# Surrogate-model predictions

Within ML-DFT-r2SCAN, Ni2ZnIn2 in Immm is found to have a shear elastic modulus of 47.7 GPa. Within ML-r2SCAN+rVV10, Ta$_8$In$_3$Te$_{10}$Se$_{12}$ in P4/mmm, no. 123 is found to have a shear elastic modulus of 20.3 GPa. Within ML-DFT-r2SCAN, Hf$_4$TiN$_5$ in R$\bar{3}$m, no. 166 is found to have a shear elastic modulus of 170 GPa. SrLi$_2$GeTe$_2$ in P$\bar{3}$m1, no. 164 was studied in ML-r2SCAN+rVV10, where its shear elastic modulus equals 22.9 GPa.